1. SrPtPoO6 [P312], Vac_{O} center: ML-r²SCAN with HSE06 band edges (remark: further charges may be stable) charge-state transition level (0/1−) referenced to the VBM 1.90 eV
2. a-Ge5Sb25S70: ML-HSE06 (remark: a learned potential made the glass) estimated bandgap energy with band tails omitted 2.18 eV
3. Ni2In3 on AlP(001): ML-r2SCAN interfacial energy γ 1.11 J/m2
4. Ba2MgGaAt9 [I4/mcm]: ML-r²SCAN+rVV10 estimated band gap Eg 1.59 eV
5. AlSb0.5625As0.4375/InP0.6875As0.3125 heterojunction, strained to In0.375Al0.625As (110): ML-HSE06+SOC (remark: this method failed a lab check) VBO (AlAs0.4375Sb0.5625 relative to InAs0.3125P0.6875) 0.28 eV
6. C3H8N10O [P-1], T = 300 K: ML-r2SCAN kL (no isotope scattering) 2.37 W/(m K)
7. Ce2Ag6B3I3F44 [I-4m2]: ML-r2SCAN enthalpy of formation -2.19 eV atom⁻¹
8. strontium magnesium hafnium nitride (SrMg3HfN4) [I41/a], Mg_{Sr} center: ML-DD-RSH-CAM (remark: further charges may be stable) charge-state transition level (1+/0) referenced to the VBM 0.58 eV
9. a-AlO1.091N0.273: an ML model of a learned potential mass density (ρ) 2.97 g cm⁻³
10. BaSiN2 [R3], Vac_{N}^0 center, N-rich: ML-r2SCAN defect formation energy 4.15 eV
11. NaTi3ReRh2AlBi [I-4m2]: ML-r2SCAN compression modulus 90 GPa
12. TaV2 contact on Ga2AsSb(001): ML-r2SCAN interfacial energy γ 0.32 J/m2
13. stack with a mixed oxide of dysprosium (75%) and thallium (25%) between amorphous SiO2 and amorphous HfO2: ML-r2SCAN (remark: a learned potential made the glass; this method failed a lab check; the HfO2 is largely crystalline) ΔVth -0.589 V
14. a-Hf0.53Ti0.47O0.8N0.8: ML-r²SCAN+rVV10 (remark: a learned potential made the glass) mass density (ρ) 7.51 g cm⁻³
15. PrAs3O9 [Pccn]: ML-HSE06 high-frequency relative permittivity 3.07
16. Cd0.625Mg0.375Se0.875Te0.125/In0.8125Al0.1875As0.9375Sb0.0625 heterojunction, strained to GaSb (110): ML-HSE06+SOC (remark: this method failed a lab check) VBO (Cd0.625Mg0.375Se0.875Te0.125 relative to In0.8125Al0.1875As0.9375Sb0.0625) -0.98 eV